Within ML-r2SCAN+rVV10, GeO2-Al2O3 glass (molar ratio 71.8:28.2) (remark: a learned potential made the glass) is found to have an elastic modulus of 89 GPa. β-Al1.5Ga0.5O3/β-Al1.5In0.5O3 on β-Al0.75Ga1.25O3(010) was studied in an ML model of a dielectric-dependent hybrid with spin–orbit coupling (remark: this method failed a lab check), where its E_v(β-Al1.5Ga0.5O3) - E_v(β-Al1.5In0.5O3) equals 0.09 eV. Within ML-HSE06, F on O's site in SnSi23O48 (space group Cmmm) (remark: further charges may be stable) is found to have a transition level ε(+/0) measured from the VBM of 5.01 eV. Within ML-r²SCAN, ZrO2 covered by largely disordered Sr3Ca (remark: a learned potential made the glass; this method failed a lab check) is found to have a gate electrode EWF of 3.48 eV. the Nb2ReB2 (2 0 1) surface (space group P4/mbm) was studied in ML-RPBE, where its RPBE adsorption energy of N equals -1.38 eV. Within ML-r²SCAN, the P_Ni + Ni_P antisite pair in CoNiP6 (space group C2/m) (charge: 0) is found to have an E_f (close antisite pair) of 2.55 eV. Within ML-r2SCAN+U and HSE06, Rb2CrPu3O12 (space group C2/m) is found to have an optical dielectric constant of 4.78. Sc5NiP4 (space group Cm) was studied in ML-r²SCAN, where its ω_p equals 2.06 eV. Within ML-r2SCAN+rVV10, the RhTe2–1L Bi2Se3 interface is found to have an energy per unit area to separate the interface into unrelaxed slabs of 0.30 J/m². Within ML-r2SCAN+rVV10, Re(0001) on ZrN(001) (rock salt structure) (remark: this method failed a lab check) is found to have an ideal work of separation of 3.20 J/m². Mg4TeSe2S (space group Pmn21) was studied in ML-r²SCAN, where its estimated band-gap energy equals 3.23 eV. Within ML-r²SCAN, TiCo2Rh (space group P4/mmm) is found to have a formation energy of -0.34 eV/atom. the PbTi11N11 (1 0 0) surface (space group P4/nmm) was studied in ML-r²SCAN, where its γ_surf equals 1.02 J/m². Within ML-r²SCAN, Sc6Ni7Ga16 (space group Fm-3m) is found to have a shear modulus of elasticity of 67 GPa. Within ML-r²SCAN, Ca2AlTaO6 (space group P21/c) is found to have an optical dielectric constant of 4.00. LaPt2O4 (space group P42/mcm) was studied in ML-r²SCAN, where its orientation-averaged linear expansion coefficient α(300 K) equals 5.9 10⁻⁶/K. Within ML-r2SCAN+rVV10 on a learned potential's paths, B migration by the vacancy mechanism in B3GaSb4 (space group P-43m) (charge: 3, path: the easiest) is found to have a diffusion barrier of 2.62 eV. Within ML-r²SCAN, Al2CS (space group P-4m2) (at 300 K) is found to have a lattice thermal conductivity κ_l in the absence of isotopic disorder of 89 W/m-K. Ra2CoRhO6 (space group C2/m) was studied in ML-r2SCAN+U, where its ω_p equals 0.91 eV. SiO2-Sc2O3-Y2O3-Al2O3 glass (molar ratio 87:9:1.7:2.3) was studied in ML-r²SCAN (remark: a learned potential made the glass), where its formation energy per atom (ΔE_f) equals -3.04 eV/atom. B in Ti at 650 K was studied in ML-r²SCAN, where its free energy of grain boundary segregation equals -0.37 eV. Within ML-r²SCAN, Sr3La3Gd4Zr4Ir8 (space group P1) is found to have a shear modulus of elasticity of 24.3 GPa. KLa3Ho2Ti2O12 (space group Pn-3) was studied in ML-PBE0 (remark: without LO-TO splitting), where its highest Γ-point phonon frequency equals 759 1/cm. amorphous Si8Ge8Te71Se13 was studied in ML-r2SCAN+rVV10 (remark: a learned potential made the glass), where its density equals 5.13 g/cm3.